Within ML-DD-r²SCANH with spin-orbit coupling, C6H5NO7PbS (P-1) is found to have a predicted energy gap of 4.82 eV.